{"formula": "Th3N4", "sg": "I-43d", "xc": "ML-HSE06 with spin-orbit coupling where it matters, over all directions", "electron band mass [m_e]": 0.59}
{"formula": "ZnTe", "sg": "P6₄22", "case": "hydrogen interstitial (Hᵢ)", "xc": "an ML model of the study of a defect (r²SCAN+rVV10, against HSE06's band edges)", "remark": "further charges may be stable", "E_f(defect) at E_F = (E_V + E_C)/2 for the most favorable chemical potentials [eV]": 1.86}
{"formula": "NaSbO3/KTaO3 on Ba0.5Sr0.5TiO3(001)", "xc": "an ML model of a dielectric-dependent hybrid with spin–orbit coupling", "remark": "this method failed a lab check", "valence band offset E_v(NaSbO₃) − E_v(KTaO₃) [eV]": -0.42}
{"formula": "PdIn contact on Ge (001)", "xc": "ML-r2SCAN meta-GGA", "interfacial energy [J/m^2]": 0.75}
{"formula": "Ba2InGeSe5", "sg": "Cmc21", "case": "neutral Ba vacancy, Ba-rich", "xc": "ML-r²SCAN+rVV10", "E_f [eV]": 5.85}
{"formula": "Ge₃Te₂S", "sg": "P3m1", "xc": "ML-r²SCAN+rVV10", "electron band mass [m_e]": 0.232}
{"formula": "LaIr₂ contact on ZnS (110)", "xc": "ML-r2SCAN meta-GGA", "interfacial energy [J/m^2]": -0.26}
{"formula": "64ZnO-19GeO₂-17SnO₂ glass (mol%)", "xc": "ML-r2SCAN meta-GGA", "remark": "a learned potential made the glass", "static relative permittivity ε_r": 12.6}
{"formula": "In₀.₃₁₂₅Al₀.₆₈₇₅As/In₀.₆₈₇₅Al₀.₃₁₂₅As heterojunction on a (001) InP substrate", "xc": "ML-HSE06 with spin–orbit coupling", "remark": "this method failed a lab check", "conduction band offset E_c(In₀.₆₈₇₅Al₀.₃₁₂₅As) − E_c(In₀.₃₁₂₅Al₀.₆₈₇₅As) [eV]": -0.53}
{"formula": "NbVCP", "sg": "P6₃mc", "case": "(10-10) face", "xc": "ML-RPBE", "energy of sulfur adsorption with the revised Perdew–Burke–Ernzerhof (RPBE) functional [eV]": -1.26}
{"formula": "CdZnSiSb2Te", "sg": "P3m1", "xc": "ML-r²SCAN+rVV10", "predicted bandgap [eV]": 0.03}
{"formula": "fcc Al", "case": "Sb as a dilute alloying solute", "xc": "ML-r2SCAN meta-GGA", "heat of solution with respect to the pure elemental solute [eV]": 1.37}
{"formula": "Hg₃AsSe₄I homobilayer", "xc": "ML-r²SCAN+rVV10", "remark": "this method failed a lab check", "work of adhesion (W_ad) [J/m^2]": 0.314}
{"formula": "wurtzite BSb", "case": "at a temperature of 300 K", "xc": "ML-r2SCAN meta-GGA", "lattice thermal conductivity κ_l in the absence of isotopic disorder [W/m·K]": 217}
{"formula": "WMo₂GaB₃", "sg": "Cmcm", "xc": "ML-r2SCAN meta-GGA", "heat of formation [eV per atom]": -0.36}
{"formula": "Li₂TaSbO₆", "sg": "R3", "case": "interstitial lithium (Liᵢ) diffusion, ion charge: 1, path: the easiest", "xc": "ML-r²SCAN on a learned potential's paths", "migration barrier [eV]": 0.83}
{"formula": "BaIn2B10O19", "sg": "C2", "case": "Ba migration by the interstitial mechanism, charge: 2, path: the easiest", "xc": "ML-HSE06 on a learned potential's paths", "migration barrier [eV]": 2.32}
{"formula": "Si₀.₄₆₈₇₅Ge₀.₄₀₆₂₅Sn₀.₁₂₅/Sn heterojunction on a (001) Si substrate", "xc": "ML-HSE06 with spin–orbit coupling", "remark": "this method failed a lab check", "valence band offset E_v(Si₀.₄₆₈₇₅Ge₀.₄₀₆₂₅Sn₀.₁₂₅) − E_v(Sn) [eV]": -0.27}
{"formula": "Mg₂SiO₄", "sg": "Cmc2₁", "case": "substitutional gallium impurity at the silicon site (Ga_Si), under the most favorable growth conditions for the defect", "xc": "ML-r²SCAN with HSE06 band edges", "remark": "further charges may be stable", "defect formation energy at mid-gap [eV]": -1.19}
{"formula": "Bi₄ThSbTe₄", "sg": "I4/m", "case": "(310) face", "xc": "ML-r²SCAN+rVV10", "surface formation energy [J/m^2]": 0.37}
{"formula": "Al (111)/monolayer MoTe₂ contact", "xc": "ML-r²SCAN+rVV10", "rigid work of separation [J/m^2]": 0.43}
{"formula": "LiInS₂", "sg": "Pna2₁", "case": "substitutional nitrogen impurity at the sulfur site (N_S), under the most favorable growth conditions for the defect", "xc": "ML-r²SCAN+rVV10 with HSE06 band edges", "remark": "further charges may be stable", "defect formation energy at mid-gap [eV]": 2.77}
{"formula": "BaSc₂HfO₆", "sg": "C2/c", "case": "(110) face", "xc": "ML-RPBE", "energy of nitrogen adsorption with the revised Perdew–Burke–Ernzerhof (RPBE) functional [eV]": 1.95}
{"formula": "FePt (101) [P4/mmm]/Lu₂Si₂O₇ (110) [C2/m] junction, coincidence cell 2", "xc": "ML-r²SCAN+rVV10", "remark": "this method failed a lab check", "ideal work of separation (W_sep) [J/m^2]": 1.21}